Compound	Space group	System	Method	Work function Φ [eV]
Pt₃AlSi₅	C2/c	(130) face	ML-r²SCAN	4.86
La₃Rh	Pm3̄m	(110) face	ML-r²SCAN	2.62
Pt₃PdAg₂	P3̄m1	(101̄0) face	ML-r²SCAN	4.95
MoPtO₆	Fm3̄m	(110) face	ML-r2SCAN+U	7.13